Estimates for ideal, clean interfaces

We ran surrogate r2SCAN+rVV10 on a film of V5Si3 (110) on CdSnP2 (110) (remark: this method failed a lab check: work of separation) and found that its work of separation per unit area is 2.94 J/m2.